Surrogate-model predictions

{"formula": "tetragonal FePt (001)/cubic TbNiSb (100) interface", "xc": "ML-predicted r2SCAN+rVV10", "remark": "this method failed a lab check: work of separation", "interface separation energy [J/m²]": 3.28}
{"formula": "rhombohedral BaTiF6 (01-12)/cubic CdSe (110) interface", "xc": "ML-predicted r2SCAN+rVV10", "interface separation energy [J/m²]": 0.25}
{"formula": "CaF2-type NiSi2 (111)/trirutile MgSb2O6 (001) interface", "xc": "ML-predicted r2SCAN+rVV10", "remark": "this method failed a lab check: work of separation", "interface separation energy [J/m²]": 3.39}
{"formula": "Mo-terminated SrMoO3 (001) with a Sr (001) overlayer", "xc": "ML-predicted r2SCAN+rVV10", "remark": "this method has passed no lab check, and failed one on pairs that react", "work of interfacial separation per unit area [J/m²]": 1.63}
{"formula": "Mo2C (101) with a Zr (0001) overlayer", "xc": "ML-predicted r2SCAN+rVV10", "remark": "this method has passed no lab check, and failed one on pairs that react", "work of interfacial separation per unit area [J/m²]": 4.65}
{"formula": "TiAl-terminated Ti3AlN (111) with a Ce (001) overlayer", "xc": "ML-predicted r2SCAN+rVV10", "remark": "this method has passed no lab check, and failed one on pairs that react", "work of interfacial separation per unit area [J/m²]": 2.82}
{"formula": "body-centered cubic Na (110)/rhombohedral InSe (0001) interface", "xc": "ML-predicted r2SCAN+rVV10", "remark": "this method failed a lab check: work of separation", "interface separation energy [J/m²]": 0.6}
{"formula": "CsCl-type VTc (100)/orthorhombic SiSe2 (010) interface", "xc": "ML-predicted r2SCAN+rVV10", "remark": "this method failed a lab check: work of separation", "interface separation energy [J/m²]": 2.41}
{"formula": "tetragonal WSi2 (101)/face-centered cubic Th (111) interface", "xc": "ML-predicted r2SCAN+rVV10", "interface separation energy [J/m²]": 3.39}
{"formula": "Pm-3m VIr3(111) on Pm-3m NdCd(100)", "xc": "ML-predicted r2SCAN+rVV10", "interface separation energy [J/m²]": 3.8}
{"formula": "face-centered cubic Rh (111)/cubic Ca3BiN (110) interface", "xc": "ML-predicted r2SCAN+rVV10", "remark": "this method failed a lab check: work of separation", "interface separation energy [J/m²]": 1.54}
{"formula": "cubic ZrRu (111)/orthorhombic LaOS (111) interface", "xc": "ML-predicted r2SCAN+rVV10", "remark": "this method failed a lab check: work of separation", "interface separation energy [J/m²]": 2.76}
{"formula": "cubic BaSnO3 (110)/rhombohedral Ba3Nb2O8 (01-12) interface", "xc": "ML-predicted r2SCAN+rVV10", "interface separation energy [J/m²]": 1.39}
{"formula": "YF3 (111) with a Ce (001) overlayer", "xc": "ML-predicted r2SCAN+rVV10", "remark": "this method failed a lab check: a work of adhesion's change between two substrates", "work of interfacial separation per unit area [J/m²]": 1.03}
{"formula": "Fm-3m CoSi2(111) on Pm-3m YPt3(111)", "xc": "ML-predicted r2SCAN+rVV10", "interface separation energy [J/m²]": 3.36}
{"formula": "Ta2O5 (111) with a Li (110) overlayer", "xc": "ML-predicted r2SCAN+rVV10", "remark": "this method failed a lab check: a work of adhesion's change between two substrates", "work of interfacial separation per unit area [J/m²]": 1.87}
{"formula": "hexagonal Pm (0001)/L12 ThRh3 (111) interface", "xc": "ML-predicted r2SCAN+rVV10", "interface separation energy [J/m²]": 3.31}
{"formula": "orthorhombic FeP2 (010)/orthorhombic SrCaSn (001) interface", "xc": "ML-predicted r2SCAN+rVV10", "interface separation energy [J/m²]": 1.49}
{"formula": "MgCu2-type YNi2 (111)/Co2Si-type Ni2Ge (101) interface", "xc": "ML-predicted r2SCAN+rVV10", "interface separation energy [J/m²]": 3.46}
{"formula": "Fm-3m Mg2Sn(110) on P21/c LaVO4(001)", "xc": "ML-predicted r2SCAN+rVV10", "interface separation energy [J/m²]": 0.98}
{"formula": "orthorhombic Gd3NbO7 (100)/SnSe (010) (Cmcm) interface", "xc": "ML-predicted r2SCAN+rVV10", "interface separation energy [J/m²]": 0.68}
{"formula": "inverse perovskite Ti3AlN (110)/rhombohedral InF3 (01-12) interface", "xc": "ML-predicted r2SCAN+rVV10", "remark": "this method failed a lab check: work of separation", "interface separation energy [J/m²]": 3.27}
{"formula": "cubic AgCl (100)/orthorhombic CaTiO3 (010) interface", "xc": "ML-predicted r2SCAN+rVV10", "interface separation energy [J/m²]": 1.05}
{"formula": "FeB-type ZrGe (001)/AlB2-type ThNi2 (0001) interface", "xc": "ML-predicted r2SCAN+rVV10", "interface separation energy [J/m²]": 3.6}